compound & space group & system & method & remark & result \\
\hline
Cs$_7$Y$_4$Si$_8$H$_{19}$ & P2$_1$ & - & ML-r²SCAN & - & m$_h$* 3 m_0 \\
Mg$_{21}$SbP$_5$N$_{14}$ & Ia$\bar{3}$ & $\mathrm{V_{N}}$ migration, ion charge: -3, path: the easiest & ML-HSE06 on a learned potential's paths & - & migration barrier E$_m$ 2.2 eV \\
MgBeSi$_2$P$_4$ & I$\bar{4}$ & - & ML-HSE06 & - & ion-clamped dielectric constant 8 \\
La$_3$YGa$_4$O$_{12}$ & Pm & - & ML-r2SCAN+U & without LO-TO splitting & highest-frequency Γ mode without LO–TO splitting 684 cm⁻¹ \\
TiSe & R$\bar{3}$m & - & ML-r2SCAN+rVV10 & - & heat of formation -1.2 eV atom⁻¹ \\
R-3m MoB2(10-14) on R-3m MgCN2(01-12) & - & - & ML-r2SCAN+rVV10 with HSE06 band edges & this method failed a lab check & n-type barrier height 2.5 eV \\
amorphous S50Ge9Te41 & - & - & ML-r2SCAN+rVV10 & a learned potential made the glass & formation energy per atom (E$_{form}$) 0.0 eV atom⁻¹ \\
AgInSe2 & Pna21 & Ag on In's site & ML-r2SCAN with HSE06 band edges & further charges may be stable & transition level ε(0/1-) measured from the VBM 0.4 eV \\
K$_3$Sr$_3$LaMn$_4$O$_{16}$ & Amm2 & neutral O monovacancy (VO), μ_O at the O-rich limit & ML-r2SCAN+U & - & E$_f$ 0.7 eV \\
BaIr2O4 & P1 & - & ML-r2SCAN+U & - & bulk elastic modulus 106 GPa \\
Al$_{16}$V$_3$NiBi$_{13}$As$_4$ & P3m1 & - & ML-HSE06 & - & estimated E$_{gap}$ 0.2 eV \\
Mn2P2O7 & C2 & (001) surface & an ML model of the study of adsorption in HSE06 (starting from r2SCAN's structures) & - & adsorption energy E$_{ads}$ of OH calculated with the HSE06 hybrid functional 1.0 eV \\